- hexagonal LaGa2(10-12) on tetragonal SnF4(001): ML-r2SCAN+rVV10 (remark: this method failed a lab check) work of separation 2.95 J/m²
- monolayer h-BN on NbSe2: ML-r2SCAN+rVV10 with HSE06 band edges (remark: this method failed a lab check) Schottky barrier Φn 3.99 eV